# Values estimated by a neural network for materials that may not exist (not calculations)

Calculations on Ag(111) bonded to LaOCl(001) with ML-r2SCAN+rVV10 with HSE06 band edges yield an n-type Schottky barrier height of 1.6 eV.
Calculations on Pt3Sn(111) on MgSiN2(100) (β-NaFeO2 structure) with ML-r2SCAN+rVV10 with HSE06 band edges yield an n-type Schottky barrier height of 3.7 eV.
Calculations on Sn(100) on WO3(001) (monoclinic tungsten trioxide structure) with ML-r2SCAN+rVV10 with HSE06 band edges yield an n-type Schottky barrier height of 0.2 eV.
Calculations on V(110) on In2O3(11−20) (corundum structure) with ML-r2SCAN+rVV10 with HSE06 band edges yield an n-type Schottky barrier height of -0.7 eV.
With ML-r2SCAN+rVV10 with HSE06 band edges, we obtain for Cd(0001) on AlN(10−10) (wurtzite structure) an n-type Schottky barrier height of 2.8 eV.
Calculations on Ta(110) bonded to CdF$_{2}$(110) with ML-r2SCAN+rVV10 with HSE06 band edges yield an n-type Schottky barrier height of 0.0 eV.
Calculations on NiAl(110) bonded to BiOCl(001) with ML-r2SCAN+rVV10 with HSE06 band edges yield an n-type Schottky barrier height of 0.3 eV.
With ML-r2SCAN+rVV10 with HSE06 band edges, we obtain for Cr(110) bonded to CaO(110) an n-type Schottky barrier height of 1.5 eV.
Calculations on Pd(001) on Al2SiO5(001) (andalusite structure) with ML-r2SCAN+rVV10 with HSE06 band edges yield an n-type Schottky barrier height of 4.1 eV.
With ML-r2SCAN+rVV10 with HSE06 band edges, we obtain for Be(0001) on Li3PO4(110) (lithiophosphate structure) an n-type Schottky barrier height of 5.2 eV.
With ML-r2SCAN+rVV10 with HSE06 band edges, we obtain for Cu(001) bonded to MgF$_{2}$(100) an n-type Schottky barrier height of 2.6 eV.
Calculations on CuZn(110) on CaO(001) (rock salt structure) with ML-r2SCAN+rVV10 with HSE06 band edges yield an n-type Schottky barrier height of 2.9 eV.
With ML-r2SCAN+rVV10 with HSE06 band edges, we obtain for Sr(111) on SrO-ended SrTiO3(001) (cubic perovskite structure) an n-type Schottky barrier height of 0.1 eV.
Calculations on Cd(0001) bonded to MgCO$_{3}$(10$\bar{1}$4) with ML-r2SCAN+rVV10 with HSE06 band edges yield an n-type Schottky barrier height of 2.3 eV.
With ML-r2SCAN+rVV10 with HSE06 band edges, we obtain for Cd(0001) on KBr(110) (rock salt structure) an n-type Schottky barrier height of 2.3 eV.
With ML-r2SCAN+rVV10 with HSE06 band edges, we obtain for Ru(0001) bonded to AlPO$_{4}$(10$\bar{1}$2) an n-type Schottky barrier height of 2.9 eV.
Calculations on Bi(0001) bonded to Sr-terminated SrHfO$_{3}$(101) with ML-r2SCAN+rVV10 with HSE06 band edges yield an n-type Schottky barrier height of 3.5 eV.
Calculations on CoAl(110) bonded to LaInO$_{3}$(001) with ML-r2SCAN+rVV10 with HSE06 band edges yield an n-type Schottky barrier height of 1.3 eV.
With ML-r2SCAN+rVV10 with HSE06 band edges, we obtain for Ni(111) bonded to LaAlO$_{3}$(11$\bar{2}$0) an n-type Schottky barrier height of 1.7 eV.
With ML-r2SCAN+rVV10 with HSE06 band edges, we obtain for Rh(001) bonded to K-terminated KMgF$_{3}$(001) an n-type Schottky barrier height of 5.7 eV.
Calculations on Al(001) on ZrO2(001) (tetragonal zirconia structure) with ML-r2SCAN+rVV10 with HSE06 band edges yield an n-type Schottky barrier height of 0.9 eV.
Calculations on Ce(111) bonded to NaCl(110) with ML-r2SCAN+rVV10 with HSE06 band edges yield an n-type Schottky barrier height of 1.4 eV.
Calculations on Au(001) bonded to WO$_{3}$($\bar{1}$01) with ML-r2SCAN+rVV10 with HSE06 band edges yield an n-type Schottky barrier height of 0.1 eV.
With ML-r2SCAN+rVV10 with HSE06 band edges, we obtain for Os(0001) bonded to NaF(001) an n-type Schottky barrier height of 4.8 eV.